| Formula | Method | Barrier height for electrons going from InP to NaYS₂ [eV] |
|---|---|---|
| rhombohedral NaYS₂(0001) grown on cubic InP(110) | ML-r²SCAN+rVV10 with HSE06 band edges | 2.25 |